All results below come from a machine-learned surrogate that estimates what the named method would give; none is a calculation or measurement. Some random noise has been added.

Entry for an interface between Ti₂Pd₃ and SiGe(110) containing the Bi_Si substitutional defect (remark: an idealized interface): ML-predicted DFT (r2SCAN) segregation energy (final minus initial energy as the dopant leaves the semiconductor interior for the best interface site) = -1.33 eV.
[ML-predicted DFT (r2SCAN)] The relaxed film-substrate work of separation for the Os(0001)-on-wurtzite-structured BeO(112̄0) interface carrying an amount of Cl equivalent to 0.58 ML (remark: not checked against measurements) is about 0.0 J m⁻².
Evaluating the work of separation (relaxed separated slabs minus the joined interface, per unit area, with the impurity on its preferred side) for the In(101)/orthorhombic perovskite-structured YAlO₃(100) interface with a sheet density of 2.6e14 H atoms per cm² (remark: not checked against measurements) with ML-predicted DFT (r2SCAN) gives 0.4 J m⁻².
In ML-predicted DFT (r2SCAN), the segregation energy associated with the vanadium interstitial at the interface that Si(111) forms with YGa₂ (relaxed from COD 1523117) (remark: an idealized interface) is -0.5 eV.
For Hf at an interstitial site trapped by a vacancy whose nearest neighbours include two As in elemental silicon, we find the ML-predicted hybrid DFT (HSE06) interstitial binding energy (relative to the existing neutral cluster and a distant neutral interstitial, positive if bound) to be 3.0 eV.
This section concerns interstitial Cl next to interstitial Ru in diamond-cubic Ge (Fd-3m), whose association energy (neutral pair from neutral constituents, > 0 is attractive) in ML-predicted hybrid DFT (HSE06) is 0.53 eV.
In the ML-predicted r²SCAN+rVV10 description of Mo(110) deposited over 3.7 atoms of N per square nanometre on A-type sesquioxide-structured La₂O₃(0001) (remark: this method failed a lab check: a work of adhesion's change between two substrates), the work of separation after relaxation is 1.6 J m⁻².
The predicted interfacial segregation energy (energy at the preferred interface site, taking the semiconductor interior as zero) for a single Mn interstitial at an interface site in the Y (hcp)/Si(111) stack (remark: an idealized interface), using ML-predicted DFT (r2SCAN), is -1.4 eV.
For a dopant-vacancy complex of composition P2In2V in germanium, ML-predicted hybrid DFT (HSE06) gives the total complex binding energy (summed formation energies of the neutral constituents minus that of the neutral cluster) as 4.6 eV.
For the interface between Ag(111) and B-terminated aluminium diboride-structured TiB₂(0001) containing 1.3e15 H atoms per square centimetre (remark: not checked against measurements), the ML-predicted DFT (r2SCAN) work of separation is 0.5 J m⁻².
